Surrogate-model predictions for possibly hypothetical materials (not simulated directly)

ML-r²SCAN run on monoclinic Ga₄Al₂Ti₃ in C2/m, #12 finished: B0 = 117 GPa
ML-r²SCAN run on rhombohedral Sr₆MgSnB₆O₁₈ (112̄3) in R3̄, #148 finished: ionisation energy = 5.43 eV
ML-r²SCAN with HSE06 band edges run on orthorhombic NF₃ in Pnma, #62, Mg_N defect, at the chemical potential limit most favorable to the defect (remark: further charges may be stable) finished: defect formation energy E^f for a mid-gap Fermi level = 2.11 eV
ML-PBEsol + spin-orbit coupling run on orthorhombic Pt₂PdCa₂ in Immm, #71 finished: room-temperature resistivity = 18.3 μΩ·cm
ML-r²SCAN run on LaW4B in P6/mmm, (10-11) surface finished: surface energy γ = 2.29 J m-2
ML-r²SCAN run on orthorhombic Al₂GaV (1 0 1) in Pnnm, #58 finished: work function Φ = 4.30 eV
ML-r²SCAN+rVV10 with HSE06 band edges run on BN (0001) (P6₃/mmc) with a Zr₂InN (0001) (P6₃/mmc) overlayer (remark: this method failed a lab check) finished: Schottky barrier Φn = 2.00 eV
ML-r²SCAN run on V2B2N in R-3m, neutral B vacancy, B-rich finished: defect formation energy = 0.76 eV
ML-r²SCAN run on TiW3 in Immm, (015) surface finished: work function Φ = 4.03 eV
ML-HSE run on orthorhombic Mn₂BaO₅ in Pmmn, #59 finished: estimated band-gap energy = 3.25 eV
ML-r²SCAN run on rhombohedral ThNH in R3̄m, #166, V_N× defect, N-rich finished: defect formation energy = 4.25 eV
ML-r²SCAN run on crystalline Nb₃Al gate on a-HfSiO₄ (remark: a learned potential made the glass; this method failed a lab check) finished: effective work function of the metal on the dielectric = 4.06 eV
ML-r²SCAN+rVV10 run on Al3Sc(111) on Sr-ended SrHfO3(010) (orthorhombic perovskite structure) (remark: this method failed a lab check) finished: interfacial cleavage energy = 1.03 J m-2
ML-r²SCAN run on rhombohedral Tl₃SbS₃ in R3m, #160, V_S× defect, S-rich finished: defect formation energy = 1.82 eV
ML-r²SCAN+rVV10 run on rhombohedral AuBa₂P in R3̄m, #166 finished: shear modulus = 14.6 GPa
ML-r²SCAN+rVV10 run on Bi₂MoO₆ (100) (Pca2₁) on top of SrGeO₃ (100) (C2/c) (remark: this method failed a lab check) finished: work of separation (WoS) = 0.88 J m-2
ML-r²SCAN+rVV10 with HSE06 band edges run on monolayer SnSe/TaC (100) interface (remark: this method failed a lab check) finished: Schottky barrier Φn = 0.36 eV
ML-rev-vdW-DF2 run on rhombohedral Au₃Cu₂ in R3̄m, #166 finished: enthalpy of formation = 0.00 eV per atom
ML-r²SCAN run on Tl impurity in Cu at T = 450 K finished: Gibbs free energy of grain boundary segregation = -0.76 eV
an ML model of the study of a defect (r²SCAN, against HSE06's band edges) run on orthorhombic ZnFr₂Ge in Cmcm, #63, Cu_Zn defect (remark: further charges may be stable) finished: defect formation enthalpy at mid-gap EF under the growth conditions most favourable to the defect = 0.49 eV
ML-r²SCAN run on tetragonal Al₅Li₅Si₄N₁₂ in P4̄b2, #117 finished: mh* = 1.90 m_e
ML-GGA-PBEsol run on monoclinic In₃Ba₂Ge (1 0 1) in Cm, #8 finished: work function Φ = 3.04 eV
ML-r²SCAN+rVV10 run on bilayer ZrVS4 (remark: this method failed a lab check) finished: reversible work of separation per unit interface area = 0.318 J m-2
ML-r²SCAN run on cubic Ir₄Cu₃CdO₁₂ in Im3̄, #204, V_Cd× defect, Cd-rich finished: defect formation energy = 2.58 eV